# Learned estimates of DFT results

ML-GGA-PBEsol predicts that Ta9Co16Ir2Pt2 in R3, No. 146 has a resistivity ρ at 300 K of 95 micro-ohm cm.

ML-r²SCAN with HSE06's shift gives amorphous P9Nb6Te37Se48 (remark: a learned potential made the glass; this method failed a lab check) an estimated Tauc optical gap of 0.9 eV.

ML-r²SCAN gives RbAsP2O7 in P-1, No. 2 an estimated band gap of 5.4 eV.

ML-r²SCAN gives Mg3Sc4MnCo4 in P2/m a ΔH_f of -0.1 eV atom⁻¹.

ML-r²SCAN+rVV10 predicts that the (001) surface of SrZn2As2 in I4/mmm, No. 139 has a surface energy of 0.7 J/m2.

ML-r²SCAN+rVV10 with HSE06 band edges predicts that ML PtSe2/Cd(0001) (remark: this method failed a lab check) has a Schottky barrier Φ_n of 0.6 eV.

ML-r²SCAN+rVV10 with HSE06 band edges gives N on Sb's site in Sb2Te3 in R-3m (in the growth that favours it most) (remark: further charges may be stable) a defect formation enthalpy with the Fermi energy at midgap of 2.5 eV.

ML-HSE06 + SOC predicts that AlP0.3125As0.6875/AlAs on a (001) Al0.4375Ga0.5625As substrate (remark: this method failed a lab check) has a valence band step from AlAs to AlAs0.6875P0.3125 of -0.1 eV.

ML-r²SCAN predicts that Ac2ReO5 in I4/m, No. 87 has an isotope-pure κ_ph at T = 300 K, averaged over directions (BTE, r2SCAN) of 5 W/mK.

ML-r²SCAN+rVV10 with HSE06 band edges gives the Fm-3m Ni(111)/P-3m1 HfS2(0001) contact (remark: this method failed a lab check) a Schottky barrier Φ_n of 0.3 eV.

ML-r²SCAN gives a dilute S solute in Sn in I41/amd a solution energy relative to the elemental solute of 0.0 eV.

ML-r²SCAN+rVV10 predicts that Cmc21 Cs2Se3(010) with a Pnma SrHfO3(010) overlayer (remark: this method failed a lab check) has a W_sep of 0.8 J/m2.